Rough figures, taken from calculations and perturbed at random

- baddeleyite-type HfO2, complex of Ca at a Hf site and interstitial Cu: approximate HSE06 ε(-1/-3) above the valence band maximum 5.29 eV
- 4H-SiC (space group P63mc), As_Si-Cl_C complex: approximate HSE06 transition level above valence band (+1/0) 2.74 eV